Compound	Symmetry	Theory	Interband imaginary permittivity ε″ at 2 eV
orthorhombic Os10Zr2Hf3	Cmc2_1, #36	ML-DFT (r2SCAN)	31.6
tetragonal V2TaTe2	P4/mbm, #127	ML-DFT (r2SCAN)	18.9
hexagonal Cu5Ge	P-62m, #189	ML-DFT (r2SCAN)	13.8
SrMnNi2AgTe5	Amm2	ML-r²SCAN+rVV10	8.3